Estimates from a network trained on simulations (not simulated directly).

Q: What does ML-r2SCAN+rVV10 give for tetragonal La2O2Te(103) covered by rhombohedral RbIO3(11-20) (remark: this method failed a lab check)?
A: The work of separation per unit area is 0.62 J m-2.

Task: estimate the ML-r2SCAN result for NaLuNbBrO2F4 (P2).
Answer: electron effective mass m* 14.6 m₀

Task: estimate the ML-r2SCAN+rVV10 result for SrCaMgP2 (I41/a).
Answer: K0 50.4 GPa

Task: estimate the ML-r2SCAN result for a neutral O vacancy in Al2Pt2O7 (Fd-3m) (O-rich growth conditions).
Answer: defect formation energy 2.70 eV

Task: estimate the ML-r2SCAN with HSE06 band edges result for a Se vacancy in Cu2MgSiSeS3 (Cm) (remark: further charges may be stable).
Answer: (0/−) charge transition level above the VBM 2.04 eV

Task: estimate the ML-r2SCAN result for Sc2In2Sb (R-3m) (remark: without LO-TO splitting).
Answer: top zone-centre optical mode 223 1/cm

Q: What does ML-HSE06 give for RbSO2F (Pnma)?
A: The optical permittivity ε_opt is 2.17.

Q: What does ML-r2SCAN give for a neutral Mg vacancy in MgIrSn (Pnma) (Mg-rich growth conditions)?
A: The defect formation energy is 1.94 eV.

Task: estimate the ML-r2SCAN with HSE06 band edges result for an O vacancy in Sc4Zr3O12 (P1) (remark: further charges may be stable).
Answer: (+/0) charge transition level above the VBM 4.28 eV

Q: What does ML-r2SCAN+U give for the (112) surface of K2WOCl5 (I4mm) (from the bulk band edges)?
A: The ionization energy is 6.39 eV.

Q: What does ML-r2SCAN give for the crystalline Ru3Ti/amorphous HfO2 interface, interfacial oxygen 2 nm⁻² (remark: a learned potential made the glass; this method failed a lab check)?
A: The effective metal work function is 4.34 eV.

Task: estimate the ML-r2SCAN+rVV10 result for C6H6CsLiO7 (P-1).
Answer: electron effective mass m* 6.9 m₀

Q: What does ML-r2SCAN give for ScPt2In2 (I4/mmm)?
A: The G is 32.9 GPa.

Q: What does ML-RPBE give for the (010) surface plane of Pt3Cd (Cmmm)?
A: The RPBE adsorption energy of H is -0.37 eV.

Q: What does ML-r2SCAN give for an amorphous SiO2–HfO2 dielectric stack incorporating a layer of Gd–Ca–O with cation fractions of 75% Gd and 25% Ca (remark: a learned potential made the glass; this method failed a lab check; the HfO2 is largely crystalline)?
A: The Vth shift is -0.592 V.

Q: What does ML-r2SCAN give for Ni3SiO5 (R3m)?
A: The κL (avg., isotopically pure, 300 K, r2SCAN-BTE) is 14.7 W/m·K.